Calculated results with some random noise added

Compound & Symmetry & Case & Functional & Remark & Result \\
\hline
4H-carborundum & - & complex formed by a vacancy on the C sublattice and a Ti-on-Si substitution & approximate DFT-HSE06 & - & binding energy E$_b$ (positive if bound) for ($\mathrm{Ti_{Si}}$–$\mathrm{V_{C}}$)$^{-2}$ formed from $\mathrm{Ti_{Si}}^{0}$ + $\mathrm{V_{C}}^{-2}$ 3.3 eV \\
hafnium(IV) silicate & I4$_1$/amd & complex formed by a vacancy on the Hf sublattice and Si on the Hf site & approximate DFT-HSE06 & - & binding energy E$_b$ (positive if bound) for neutral pair from neutral constituents 1.83 eV \\
hafnium(IV) oxide & Pca2$_1$ & complex formed by an O self-interstitial and a F-on-O substitution & approximate DFT-HSE06 & the host may rearrange around F_O–O_i(0) & binding energy E$_b$ (positive if bound) for neutral pair from neutral constituents 3.26 eV \\
alpha-aluminum(III) oxide & - & complex formed by a La-on-Al substitution and a Cl-on-O substitution & approximate DFT-HSE06 & Cl_O–La_Al(-1) has rearranged away from the named sites; the host may rearrange around Cl_O–La_Al(-1); the host may rearrange around Cl_O(-1) & binding energy E$_b$ (positive if bound) for ($\mathrm{Cl_{O}}$–$\mathrm{La_{Al}}$)$^{-1}$ formed from $\mathrm{Cl_{O}}^{-1}$ + $\mathrm{La_{Al}}^{0}$ 1.02 eV \\
diamond cubic elemental silicon & - & complex formed by Na at an interstitial site and Ga at a substitutional site & approximate DFT-HSE06 & - & binding energy E$_b$ (positive if bound) for Fermi level at the valence band maximum 0.66 eV \\
bixbyite diindium trioxide & - & complex formed by H at an interstitial site and a Zn-on-In substitution & approximate DFT-HSE06 & - & binding energy E$_b$ (positive if bound) for Fermi level at the conduction band minimum 0.69 eV \\
wurtzite gallium mononitride & P6$_3$mc & complex formed by a Si-on-Ga substitution and a S-on-N substitution & approximate DFT-HSE06 & - & binding energy E$_b$ (positive if bound) for Fermi level at the conduction band minimum -0.57 eV \\
rutile germanium(IV) oxide & P4$_2$/mnm & complex formed by H at an interstitial site and a vacancy on the Ge sublattice & approximate DFT-HSE06 & v_Ge–H_i can rearrange into a lower defect; v_Ge can rearrange into a lower defect & binding energy E$_b$ (positive if bound) for ($\mathrm{V_{Ge}}$–$\mathrm{H_{i}}$)$^{-2}$ formed from $\mathrm{V_{Ge}}^{-3}$ + $\mathrm{H_{i}}^{+1}$ 2.73 eV \\